Estimates, from a fitted model

Each compound, then its ML-estimated volume per atom [Å³ per atom]
Re₃S₇Br₇ = 25.8
CsDyHgTe₃ = 36.6
Ba1.99Eu0.01GeS4 (space group Pnma) = 27.1
P₂CuH₄C₄N₂O₆ = 11.89
Rb₄CdP₂ = 39.9
KNi₃ = 17.05
Ni₂GeB₂Co₅ = 9.88
Cs11Tl6Br29 (space group C2/m) = 38.1
Eu₂In₁₃Au₆ = 22.6
Y₂Zr₃Ru = 23.9
Si₃C = 14.34
K₂OsOCl₅ = 25.0
LaGaPt = 21.7
BaPSr₅C₂O₄ = 21.2
Mg₂NbVO₆ = 10.53
CoAu8 = 16.34
YbGa₃H₆C₆S₃N₆ = 14.64
SbP₄HO₁₂ = 12.80
BeScSiO₄(OH) = 9.61
LiCuCr₀.₀₅Co₀.₉₅F₆ = 10.93
Rb₂CuP₄H₈O₁₆ (space group P-1) = 12.07
KSm₃F₁₀ = 14.18
HLi2N = 8.88
SiMoH = 10.44